Learned estimates of DFT results for known or invented materials (not calculations).

Crystal  Space group  System  Method  Ionization potential [eV]
barium strontium chromium oxide (BaSr3Cr2O10)  C2/m  (001) face, from the bulk band edges  ML-r²SCAN  4.65